Values estimated by a neural network for possibly hypothetical materials (not calculations).

crystal & method & remark & electron injection barrier [eV] \\
\hline
amorphous Si0.6Sm0.4O1.8 in contact with GaN & ML-r²SCAN with hybrid band edges & a learned potential made the glass; this method failed a lab check; 4f levels left out & 2.98 \\